Estimated by a model fitted to DFT

TiO2, Ta(i) carrying total charge +2, anatase
functional: ML-HSE06
activation energy for migration: 1.62 eV

monoclinic Ga2O3, 1NN complex of the Zn-on-Ga substitution with Sc substituting for Ga
functional: surrogate HSE06
binding energy (positive if they attract) (Sc_Ga(0) + Zn_Ga(-1) → Sc_Ga–Zn_Ga(-1)): 0.06 eV

polar orthorhombic HfO2, Li_Hf-Si_Hf pair
functional: estimated HSE06
binding energy (positive if they attract) (Li_Hf(0) + Si_Hf(0) → Li_Hf–Si_Hf(0)): 1.31 eV

rock-salt MgO, complex of Ga at a Mg site and a C interstitial
functional: ML-predicted HSE06
energy released by the reaction Ga_Mg(+1) + C_i(-1) → Ga_Mg–C_i(0): 1.19 eV